# ML estimates

Calculations on the (10-12) surface of Sc4BiS3 (P63/mmc) with ML-r2SCAN+rVV10 yield a surface energy of 1.1 J/m².
With ML-r2SCAN+rVV10 with HSE06 band edges, we obtain for the Sr_{Ag} defect in AgTaMo2S6 (Cmcm) (at the chemical potential limit most favorable to the defect) (remark: further charges may be stable) a formation energy with Fermi level in mid gap of 1.8 eV.